These calculated values have been blurred a little, so none is exact

β-Ga2O3, substitutional Hf impurity at the Ga site next to a substitutional Mg impurity at the Ga site by approximate HSE06 → Eb for Hf_Ga⁺¹ + Mg_Ga⁻¹ → (Hf_Ga-Mg_Ga)⁰ (energy cost of separating the pair) 0.37 eV
zinc-blende GaAs, substitutional Be impurity at the Ga site next to a substitutional Si impurity at the As site by approximate HSE06 → Eb for Be_Ga⁻¹ + Si_As⁻¹ + 2 h⁺ → (Be_Ga-Si_As)⁰ (energy cost of separating the pair) 0.28 eV
diamond cubic Si (Fd-3m), S on Si's site next to Sn on Si's site by approximate HSE06 → Eb for S_Si⁰ + Sn_Si⁰ → (S_Si-Sn_Si)⁰ (energy cost of separating the pair) 0.14 eV
monoclinic HfO2, substitutional Sr impurity at the Hf site next to the F interstitial by approximate HSE06 (remark: Sr_Hf–F_i(-1) can rearrange into a lower defect; the host may rearrange around Sr_Hf–F_i(-1); Sr_Hf–F_i can rearrange into a lower defect; the host may rearrange around Sr_Hf(0); F_i can rearrange into a lower defect) → Eb for Sr_Hf⁰ + F_i⁻¹ → (Sr_Hf-F_i)⁻¹ (energy cost of separating the pair) 2.72 eV
alpha-quartz SiO2 (P3221), substitutional Al impurity at the Si site next to the Li interstitial by approximate HSE06 → Eb for Fermi energy at the valence band edge (energy cost of separating the pair) -0.06 eV
diamond-cubic Ge (Fd-3m), As substitutional next to a B substitutional by approximate HSE06 → Eb for Fermi energy at the conduction band edge (energy cost of separating the pair) 0.12 eV
wurtzite GaN, substitutional Cd impurity at the Ga site next to a substitutional Li impurity at the Ga site by approximate HSE06 (remark: the host may rearrange around Cd_Ga–Li_Ga(+1)) → Eb for Fermi energy at the valence band edge (energy cost of separating the pair) 1.04 eV
A-La2O3, substitutional Si impurity at the La site next to a substitutional Zr impurity at the La site by approximate HSE06 (remark: the host may rearrange around Si_La–Zr_La(0); a level of Zr_La(0) may be missing) → Eb for neutral pair from neutral constituents (energy cost of separating the pair) 0.92 eV
β-Si3N4, O interstitial next to the O interstitial by approximate HSE06 (remark: O_i–O_i can rearrange into a lower defect) → Eb for neutral pair from neutral constituents (energy cost of separating the pair) 0.78 eV
2H-AlN, substitutional Li impurity at the Al site next to a substitutional Zn impurity at the Al site by approximate HSE06 → Eb for Li_Al⁰ + Zn_Al⁰ → (Li_Al-Zn_Al)⁰ (energy cost of separating the pair) 0.51 eV
monoclinic ZnGaInO4 (P2/m), H interstitial next to an O interstitial, ordered alloy structure by approximate HSE06 → Eb for H_i⁺¹ + O_i⁻² → (H_i-O_i)⁻¹ (energy cost of separating the pair) 2.11 eV
bixbyite In2O3 (Ia-3), Ga on In's site next to interstitial O by approximate HSE06 → Eb for neutral pair from neutral constituents (energy cost of separating the pair) 0.19 eV
monoclinic ZrO2 (P21/c), Ca on Zr's site next to Cl on O's site by approximate HSE06 (remark: the host may rearrange around Ca_Zr(0)) → Eb for neutral pair from neutral constituents (energy cost of separating the pair) 3.79 eV
hafnon (HfSiO4), Si antisite on the Hf site next to a substitutional Y impurity at the Hf site by approximate HSE06 → Eb for Si_Hf⁰ + Y_Hf⁻¹ → (Si_Hf-Y_Hf)⁻¹ (energy cost of separating the pair) -0.2 eV
CuAu-I ordered GaInAs2, substitutional Zn impurity at the Ga site next to an As monovacancy, ordered alloy structure by approximate HSE06 → Eb for Fermi energy at mid-gap (energy cost of separating the pair) 0.63 eV
rhombohedral AlLaO3 (R-3c), substitutional Hf impurity at the Al site next to a La monovacancy by approximate HSE06 → Eb for Hf_Al⁺¹ + V_La⁻² → (Hf_Al-V_La)⁻¹ (energy cost of separating the pair) 0.37 eV